| Compound | Space group | Theory | Static dielectric constant |
|---|---|---|---|
| Cs2LiGaF6 | P-3m1 | ML-r²SCAN | 6.9 |
| rhombohedral Al6WO12 | #148 | ML-r²SCAN | 19.0 |
| monoclinic Al8Ti3N12 | #8 | ML-r²SCAN | 18.1 |
| Sc2SiTe4 | C2/m | ML-r2SCAN and r2SCAN+rVV10 | 50.1 |
| Ag3(SO4)F | P-43m | ML-r²SCAN | 9.4 |
| orthorhombic BeCd2Te3 | #36 | ML-r2SCAN and r2SCAN+rVV10 | 10.1 |
| crednerite CuMnO2 | - | ML-r2SCAN+U and HSE06 | 9.8 |
| cubic Ca3GeO5 | #215 | ML-r²SCAN | 8.9 |
| monoclinic palladium sulfite (PdSO3) | #12 | ML-r²SCAN | 6.33 |
| orthorhombic In2La4O9 | #55 | ML-HSE06 | 20.0 |
| Zn2HfO4 | I-4 | ML-r²SCAN | 11.5 |
| BaSr3Ca2Te6 | Cm | ML-r2SCAN and r2SCAN+rVV10 | 11.1 |
| rhombohedral YZnAsS | #166 | ML-r2SCAN and r2SCAN+rVV10 | 16.8 |
| MgSi15Te2C13 | P-1 | ML-HSE06 | 11.5 |
| orthorhombic GaSiHSe | #62 | ML-r²SCAN | 8.3 |
| rhombohedral B2Te3 | #167 | ML-r2SCANh | 10.8 |